Ti4CaB3N6 (Im-3m) was studied in ML-DFT (r2SCAN), where its interband ε2 (1 eV) equals 18.9.
TiZnCo (Amm2) was studied in ML-DFT (r2SCAN), where its interband ε2 (1 eV) equals 42.0.
Within ML-r²SCAN+rVV10, Bi$_6$TePd$_2$Au$_2$ (R$\bar{3}$m, no. 166) is found to have an interband ε2 (1 eV) of 52.7.
Mg3Al2Ge4 (C2/m) was studied in ML-DFT (r2SCAN), where its interband ε2 (1 eV) equals 14.0.
BiGa$_7$Zn$_{16}$Al$_8$ (Pmm2, no. 25) was studied in ML-DFT (r2SCAN), where its interband ε2 (1 eV) equals 79.
Zn$_6$IrRhSr$_2$ (R$\bar{3}$m, no. 166) was studied in ML-DFT (r2SCAN), where its interband ε2 (1 eV) equals 17.8.
Within ML-DFT (r2SCAN), Sr2Au3Zn6 (P-62m) is found to have an interband ε2 (1 eV) of 43.0.
ZnAm$_6$Ac$_3$As$_5$S$_6$ (Cmm2, no. 35) was studied in ML-DFT (r2SCAN), where its interband ε2 (1 eV) equals 5.9.
Mg3Pd2Sn (Cmmm) was studied in ML-DFT (r2SCAN), where its interband ε2 (1 eV) equals 39.4.
Cu3B3Pt9Pb2W6 (Amm2) was studied in ML-DFT (r2SCAN), where its interband ε2 (1 eV) equals 41.5.
Ga$_7$AuBi$_2$ (P$\bar{4}$m2, no. 115) was studied in ML-DFT (r2SCAN), where its interband ε2 (1 eV) equals 61.
Within ML-DFT (r2SCAN), Al$_3$Cu$_2$CoSc$_3$ (P$\bar{6}$2m, no. 189) is found to have an interband ε2 (1 eV) of 27.5.
Within ML-DFT (r2SCAN), Zn$_9$Cu$_2$Sr$_3$ (Immm, no. 71) is found to have an interband ε2 (1 eV) of 40.4.
Y2Zn4InTl3 (P-4m2) was studied in ML-DFT (r2SCAN), where its interband ε2 (1 eV) equals 34.9.
Within ML-DFT (r2SCAN), AuIrAg$_2$Y$_4$ (Fm$\bar{3}$m, no. 225) is found to have an interband ε2 (1 eV) of 20.9.
Within ML-DFT (r2SCAN), PdP (P$\bar{1}$, no. 2) is found to have an interband ε2 (1 eV) of 31.5.
Within ML-DFT (r2SCAN), Ga$_2$CoSc$_5$ (Pbam, no. 55) is found to have an interband ε2 (1 eV) of 35.9.
AlIr3Ti3 (P63/m) was studied in ML-DFT (r2SCAN), where its interband ε2 (1 eV) equals 32.4.
Within ML-DFT (r2SCAN), Pt$_3$IrB$_2$ (Pm, no. 6) is found to have an interband ε2 (1 eV) of 19.0.
Within ML-DFT (r2SCAN), Co5Pd (Cmmm) is found to have an interband ε2 (1 eV) of 34.7.
Within ML-DFT (r2SCAN), La2Rh3Ge (Fmmm) is found to have an interband ε2 (1 eV) of 34.8.
Within ML-DFT (r2SCAN), ScPd$_6$Hf (P4/mmm, no. 123) is found to have an interband ε2 (1 eV) of 5.7.
Within ML-DFT (r2SCAN), Au$_4$Ag$_4$Ba$_3$ (I$\bar{4}$3m, no. 217) is found to have an interband ε2 (1 eV) of 29.0.
AlSeBi (I4/mmm) was studied in ML-DFT (r2SCAN), where its interband ε2 (1 eV) equals 1.68.